* Li8SiO6 in P63cm: ML-r²SCAN total (electronic + ionic) dielectric constant 6.6
* I3 Te1 Tl1 in P1: ML-r²SCAN total (electronic + ionic) dielectric constant 19.4
* Ca2 Cl2 S1 in P-3m1: ML-r²SCAN total (electronic + ionic) dielectric constant 7.5
* BaY2Te4 in Pnma: ML-r2SCAN and r2SCAN+rVV10 total (electronic + ionic) dielectric constant 15.0
* Ca1 H48 K7 Pt1 Rb14 Rh7 in Fm-3m: ML-r²SCAN total (electronic + ionic) dielectric constant 7.7
* YGe3N5 in Pm: ML-r2SCANh total (electronic + ionic) dielectric constant 14.5
* Li1 Nb1 O6 W1 in R3: ML-r2SCANh total (electronic + ionic) dielectric constant 34.0
* Bi2 La4 Se9 in P1: ML-r2SCANh total (electronic + ionic) dielectric constant 30.1